Values estimated by a neural network for known or invented materials:

Calculations on Y3Ge5 deposited on CdZnTe2(110) with ML-r²SCAN yield an interface energy of -0.17 J/m².
With ML-r2SCAN+rVV10, we obtain for a (010)-oriented monoclinic RbMg2GaTe4 surface in Pc an ionization energy of 5.17 eV.
Calculations on rhombohedral CuAlZrO4 in R3c with ML-r²SCAN (remark: without LO-TO splitting) yield a top optical phonon of 811 cm-1.
Calculations on InAs/In0.4375Ga0.5625Sb on Al0.5Ga0.5Sb(001) with ML-HSE06 + spin-orbit coupling (remark: this method failed a lab check) yield a hole barrier from the first layer into the second of -0.68 eV.